Estimates, from a fitted model

# ML-estimated fundamental gap [electronvolts]; ML-estimated atomic volume Ω [Å³ per atom]; ML-estimated incompressibility [gigapascals]
orthorhombic BiSCl₀.₉₃I₀.₀₇ (Pnma): 1.85 25.8 30.1
Ba0.97Sr0.03In2Te4: 1.46 37.1 21.7
Rb₁.₆₁Gd₂Cu₂.₃₉Se₅: 1.76 25.2 38.7
Cs₂Zn₃GeAs₄: 0.85 26.4 34.4
Tb4InSbO9: 3.66 14.43 130
MnPrCuS₃: 1.85 19.85 67
GaN0.9997C0.0003: 3.37 11.46 207
Ag₀.₆₅Bi₀.₂₇In₀.₁₈I₂: 1.83 37.5 15.2
CsMg0.8AsHg0.2S3: 2.44 28.2 19.8
rhombohedral SiNF (R-3m): 6.53 11.62 63
cubic Ce₀.₈La₀.₂N (Fm-3m): 0.93 16.65 130
SrFeSO: 1.41 18.81 70
Pb0.62Sr0.38S: 1.81 26.8 49.3
Cu1.6Ag0.25Co1.06Cs1.02S4.07: 1.08 22.8 36.7
Rb₂TlBiCl₆: 2.65 33.8 17.8
Ag₄Cs₆SbTl₂Br₁₅: 2.41 35.5 18.4